Surrogate-model predictions

zinc-blende Si0.5Ge0.5 (space group No. 216), Zn at the Si position next to In at the Ge position, ordered alloy structure
functional: ML-HSE06
complex binding energy (In_Ge′ + Zn_Si× + h⁺ → (In_Ge-Zn_Si)×, > 0 is attractive): 0.5 eV

corundum (aluminium oxide), Si at the Al position next to Li at the Al position
functional: ML-predicted HSE06
remark: shallow levels aren't counted
(0/+1) thermodynamic transition level below the conduction band edge: 7.23 eV

c-indium sesquioxide, Ni at the In position next to Ag at the In position
functional: ML-HSE06
remark: shallow levels aren't counted
(-2/-1) thermodynamic transition level above the valence band edge: 1.78 eV

TiN (space group Fm-3m), Cl migration by the vacancy mechanism, rock-salt, on N's site, paired with a vacancy of N
functional: estimated r2SCAN
migration barrier: 3.51 eV